Surrogate-model predictions

estimated r²SCAN+rVV10 gives P43212 ZnP2(001) on Pnna GeAsSe(001) a work of separation of 0.35 J/m^2.
estimated r²SCAN+rVV10 predicts that Sr (111) deposited on SnO2 (110) (remark: this method failed a lab check: a work of adhesion's change between two substrates) has a work of separation of 2.54 J/m^2.
estimated r²SCAN+rVV10 predicts that the ZnPdF6 (01-12)/Ca3VN3 (100) interface has a work of separation of 4.81 J/m^2.
estimated r²SCAN+rVV10 predicts that the Pb (111)/SrSn (010) interface has a work of separation of 0.85 J/m^2.